Approximate values from a learned model for materials that may not exist (not first-principles results):

## glassy Al19Te27Se54 (at.%)
ML-r²SCAN+rVV10 results
remark: a learned potential made the glass
ΔE_form: -0.32 eV per atom

## glassy Zr7C93 (at.%, 2.298 g/cc)
ML-r²SCAN+rVV10 results
remark: a learned potential made the glass
ΔE_form: 0.45 eV per atom